GaAs$_{1-x}$Sb$_{x}$ (x = 0.8125)/In$_{x}$Al$_{1-x}$As (x = 0.0625) (substrate: InP(001))
functional: ML-HSE06 with spin–orbit coupling
remark: this method failed a lab check
conduction band offset ΔE$_{c}$ (positive if lower in GaAs$_{0.1875}$Sb$_{0.8125}$): -0.08 eV

In0.6875Al0.3125As0.9375P0.0625/In0.25Al0.6875Ga0.0625As0.5625Sb0.4375 on Al0.5Ga0.5As(110)
functional: ML-HSE06 with spin–orbit coupling
remark: this method failed a lab check
conduction band offset ΔE$_{c}$ (positive if lower in In$_{0.6875}$Al$_{0.3125}$As$_{0.9375}$P$_{0.0625}$): 0.20 eV

GaAs/In$_{0.3125}$Al$_{0.5625}$Ga$_{0.125}$P (substrate: GaAs(001))
functional: ML-HSE06 with spin–orbit coupling
remark: this method failed a lab check
conduction band offset ΔE$_{c}$ (positive if lower in GaAs): 0.03 eV

Ge/Al$_{0.125}$Ga$_{0.875}$As$_{0.1875}$P$_{0.8125}$ (substrate: Ge(110))
functional: ML-HSE06 with spin–orbit coupling
remark: this method failed a lab check
conduction band offset ΔE$_{c}$ (positive if lower in Ge): 0.19 eV

In$_{x}$Al$_{1-x}$As (x = 0.875)/MgSe (substrate: ZnTe(001))
functional: ML-HSE06 with spin–orbit coupling
remark: this method failed a lab check
conduction band offset ΔE$_{c}$ (positive if lower in In$_{0.875}$Al$_{0.125}$As): 1.13 eV

In$_{x}$Ga$_{1-x}$P (x = 0.3125)/In$_{x}$Ga$_{1-x}$P (x = 0.375) (substrate: AlAs(001))
functional: ML-HSE06 with spin–orbit coupling
remark: this method failed a lab check
conduction band offset ΔE$_{c}$ (positive if lower in In$_{0.3125}$Ga$_{0.6875}$P): -0.03 eV

GaAs/In$_{0.3125}$Al$_{0.0625}$Ga$_{0.625}$As$_{0.8125}$P$_{0.1875}$ (substrate: GaAs(001))
functional: ML-HSE06 with spin–orbit coupling
remark: this method failed a lab check
conduction band offset ΔE$_{c}$ (positive if lower in GaAs): -0.12 eV

GaAs$_{1-x}$Sb$_{x}$ (x = 0.5)/ZnS$_{0.625}$Se$_{0.0625}$Te$_{0.3125}$ (substrate: AlAs$_{0.625}$Sb$_{0.375}$(110))
functional: ML-HSE06 with spin–orbit coupling
remark: this method failed a lab check
conduction band offset ΔE$_{c}$ (positive if lower in GaAs$_{0.5}$Sb$_{0.5}$): -0.04 eV

Zn0.375Cd0.625Se/In0.6875Al0.3125As0.625P0.375 on InP(001)
functional: ML-HSE06 with spin–orbit coupling
remark: this method failed a lab check
conduction band offset ΔE$_{c}$ (positive if lower in Zn$_{0.375}$Cd$_{0.625}$Se): 0.29 eV

In$_{0.1875}$Al$_{0.0625}$Ga$_{0.75}$As/GaAs$_{1-x}$P$_{x}$ (x = 0.125) (substrate: GaAs(001))
functional: ML-HSE06 with spin–orbit coupling
remark: this method failed a lab check
conduction band offset ΔE$_{c}$ (positive if lower in In$_{0.1875}$Al$_{0.0625}$Ga$_{0.75}$As): 0.20 eV

Al$_{x}$Ga$_{1-x}$N (x = 0.25)/ZnO (substrate: GaN(10−10))
functional: ML-HSE06 with spin–orbit coupling
remark: this method failed a lab check
conduction band offset ΔE$_{c}$ (positive if lower in Al$_{0.25}$Ga$_{0.75}$N): -0.61 eV

InAs/Al$_{0.25}$Ga$_{0.75}$As$_{0.125}$Sb$_{0.875}$ (substrate: In$_{0.75}$Al$_{0.25}$As(001))
functional: ML-HSE06 with spin–orbit coupling
remark: this method failed a lab check
conduction band offset ΔE$_{c}$ (positive if lower in InAs): 1.08 eV

GaSb/Hg$_{x}$Cd$_{1-x}$Se (x = 0.5) (substrate: GaSb(001))
functional: ML-HSE06 with spin–orbit coupling
remark: this method failed a lab check
conduction band offset ΔE$_{c}$ (positive if lower in GaSb): -1.03 eV

GaAs$_{1-x}$Sb$_{x}$ (x = 0.0625)/In$_{x}$Ga$_{1-x}$P (x = 0.1875) (substrate: GaAs(001))
functional: ML-HSE06 with spin–orbit coupling
remark: this method failed a lab check
conduction band offset ΔE$_{c}$ (positive if lower in GaAs$_{0.9375}$Sb$_{0.0625}$): 0.26 eV

InP/CdS0.9375Te0.0625 on Zn0.875Cd0.125Se(001)
functional: ML-HSE06 with spin–orbit coupling
remark: this method failed a lab check
conduction band offset ΔE$_{c}$ (positive if lower in InP): -0.32 eV

In$_{x}$Ga$_{1-x}$As (x = 0.5)/In$_{0.5}$Al$_{0.5}$As$_{0.6875}$Sb$_{0.3125}$ (substrate: InP(001))
functional: ML-HSE06 with spin–orbit coupling
remark: this method failed a lab check
conduction band offset ΔE$_{c}$ (positive if lower in In$_{0.5}$Ga$_{0.5}$As): 0.61 eV